# Estimates from a network trained on simulations for materials that may not exist (not simulated directly)

orthorhombic MoGe₂(001)/orthorhombic Bi₂SiO₅(100) interface / ML-r2SCAN+rVV10 with HSE06 band edges (remark: this method failed a lab check) / n-SBH: 1.1 eV
AgInS2 in I-42d, Tm on Ag's site / ML-hybrid DFT (HSE06) (remark: further charges may be stable; 4f levels left out) / (1+/0) defect level above the top of the valence band: 1.5 eV
orthorhombic Ni₂Si(101)/tetragonal CuInSe₂(110) interface / ML-r2SCAN+rVV10 with HSE06 band edges (remark: this method failed a lab check) / n-SBH: -0.1 eV
CaHf₀.₇₅Zr₀.₂₅O₃–BiInO₃ heterointerface (substrate: PbSnO₃(001)) / an ML model of a dielectric-dependent hybrid with spin–orbit coupling (remark: this method failed a lab check) / conduction-band edge of BiInO₃ above that of CaZr₀.₂₅Hf₀.₇₅O₃: -1.8 eV
Nb₃Ga deposited on BeTe(110) / ML-DFT (r2SCAN) / interfacial energy per unit area (γ_int): 0.8 J m⁻²
MoMnLaCaO₆ in Pc / ML-r2SCAN+U / valence-band hole effective mass: 4 m_e
CuEuO₂F in Cmcm / ML-DFT (r2SCAN) / valence-band hole effective mass: 3.1 m_e
Mo₂BiO₇F in P1̄, neutral Bi vacancy defect (VBi), Bi-rich / ML-DFT (r2SCAN) / formation energy: 7.2 eV
Sr3Fe2O6 in I4/mmm / ML-DFT (r2SCAN) / average linear thermal expansion coefficient at room temperature: 12 ppm/K
amorphous Sn51Ni34In15 oxide / ML-DFT (r2SCAN) (remark: a learned potential made the glass) / static dielectric constant: 15
AgCu2VTe4 in P-42m / ML-r2SCAN and r2SCAN+rVV10 / static εr: 10
SbCs₂VO₆ in Cmcm, (Sb_Cs + Cs_Sb) defect complex, charge: 0 / ML-DFT (r2SCAN) / close anti-site pair energy: 4.4 eV